Within ML-vdW-DF-cx, Rb2Ag2WAu2S8 (P4nc, tetragonal) is found to have a formation energy per atom of -0.4 eV per atom.
Within ML-r²SCAN+rVV10 with HSE06 band edges, Cd(0001) on YPO4(100) (zircon structure) is found to have an n-type barrier height of 3.2 eV.
Within ML-r²SCAN+U, ordered Mg0.5Hg0.5Te (P-4m2, tetragonal) is found to have a rigidity modulus of 13 GPa.
Ru3Ir on amorphous ZrO2 was studied in ML-r²SCAN (remark: a learned potential made the glass; this method failed a lab check), where its eWF equals 4.5 eV.